These notes report only estimates from a machine-learned model of what the named methods would give, not calculations or measurements. Some random noise has been added.

As for a defect pair in SiGe (F-43m) with Mg substituting for Ge next to a single C interstitial, the neutral-pair binding energy with surrogate HSE06 comes out at 2.61 eV.
For the CoSi2/SiGe(001) heterointerface hosting interstitial vanadium (remark: an idealized interface), the segregation energy per atom (most stable interface position minus a position inside the semiconductor) at the surrogate r2SCAN level of theory is -3.80 eV.
According to surrogate r2SCAN, the segregation energy for a substitutional N atom sitting between the Rh3Se8 film and the Si(001) surface (remark: an idealized interface) equals -2.4 eV.
If you need the overall cluster binding energy (all species neutral, positive when more stable than the fully separated parts) for a vacant site bordered by two As in substitutional positions in germanium, surrogate HSE06 gives about 3.2 eV.
The binding energy obtained with surrogate HSE06 for interstitial Hf next to a single Ru interstitial in germanium (remark: all defects neutral) is about 1.9 eV.
For the nearest-neighbour pair of the N_i defect and the Li-on-Hf substitution in Hf0.5Zr0.5O2 in hafnia's polar orthorhombic form, with Hf and Zr in alternate (001) planes (remark: all defects neutral), the pairwise binding energy expected from surrogate HSE06 is 3.68 eV.
System: a single W interstitial located at the Si(111)/ZrW2 (relaxed from COD 1540828) boundary (remark: an idealized interface); functional: surrogate r2SCAN; segregation energy (negative when the best interface site is more stable than a site inside the semiconductor): -1.95 eV.
System: a single Sc atom replacing Si paired with Ru on a host lattice site at nearest-neighbour distance in Si; functional: surrogate HSE06; binding energy (drop in energy from two distant neutral defects to one neutral pair): 1.8 eV.
The surrogate r2SCAN functional places the relaxed film-substrate work of separation for rock salt-type HfC(110) coated with V(110), with 7.7 atoms/nm² of F at the boundary (remark: not checked against measurements) at 1.92 J/m².
Density functional theory with surrogate HSE06 puts the association energy (energy released on pairing, with all species neutral) for a single H interstitial paired with the B_i defect at nearest-neighbour distance in SiGe (F-43m) at about 2.3 eV.
Note that the surrogate HSE06 pair binding energy (neutral charge states, negative if unbound) for one Ru atom in an interstitial position paired with Bi at a site normally held by Si at nearest-neighbour distance in SiGe (F-43m) is about -0.07 eV.
The table lists the surrogate r2SCAN relaxed interfacial work of separation for the TiN(001)/Ti-ended 312 MAX-type Ti3AlC2(0001) stack with H at an areal density of 2.1 nm^-2 between the layers (remark: not checked against measurements) as 2.1 J/m².
For the complex formed when interstitial Ag joins a vacant site bordered by four B in substitutional positions in Si (remark: all defects neutral), we find the surrogate HSE06 stepwise interstitial binding energy to be 3.7 eV.
Note that the surrogate HSE06 total association energy (energy released when the vacancy and all dopants come together, all species neutral) for the vacancy-centred Zn2PV cluster in germanium is 3.7 eV.
If you need the pair binding energy for the defect formed when the V_Si defect captures one Pt atom in an interstitial position in SiGe (remark: all defects neutral), surrogate HSE06 gives 3.3 eV.
